ML-HSE06 + spin-orbit coupling predicts that the Hg0.1875Zn0.8125Se/In0.125Al0.125Ga0.75P heterojunction on a (110) Ge substrate has an estimated E_g(In0.125Al0.125Ga0.75P) of 1.96 eV.
ML-HSE06 + spin-orbit coupling predicts that the MgS0.8125Te0.1875/AlAs0.5Sb0.5 heterojunction on a (001) MgS0.75Te0.25 substrate has an estimated E_g(AlAs0.5Sb0.5) of 1.58 eV.